Neural-network predictions for possibly hypothetical materials (not simulated directly).

Q: What does ML-HSE06 with spin–orbit coupling give for a Ge0.1875Si0.8125/Ge0.28125Si0.71875 heterostructure grown on Si0.25Ge0.75(001) (remark: this method failed a lab check)?
A: The hole barrier from the first layer into the second is -0.04 eV.

Q: What does ML-r2SCAN+rVV10 give for GaBiSe2 (R-3m, #166)?
A: The shear modulus is 21.8 GPa.

Task: estimate the ML-r2SCAN+U result for KWO8P2 (P2_1/c, #14) (remark: without LO-TO splitting).
Answer: top optical phonon 1266 cm⁻¹

Q: What does ML-RPBE give for a (101)-oriented RuCa2O4 surface (I4_1/acd, #142)?
A: The adsorption energy of Cl by RPBE is -1.36 eV.